ML-r²SCAN+rVV10 with HSE06 band edges gives the LaSb(100)/HgCdO2(11-1) interface (remark: this method failed a lab check) an n-type Schottky barrier of -0.10 eV.
ML-r²SCAN gives the a-SiO2/a-HfO2 heterostructure with a ternary oxide interlayer of 50 cation% Dy and 50 cation% Tm (remark: a learned potential made the glass; this method failed a lab check; the HfO2 is largely crystalline) a threshold voltage shift of -0.316 V.
ML-r²SCAN+rVV10 with HSE06 band edges predicts that a native Se interstitial in tetragonal AgGaSe2 (space group I-42d) (in the growth that favours it most) (remark: further charges may be stable) has a defect formation energy E^f for a mid-gap Fermi level of 1.62 eV.
ML-HSE06 + SOC predicts that orthorhombic Ag2GeSeS2 (space group Imm2) has a mh of 0.65 m_e.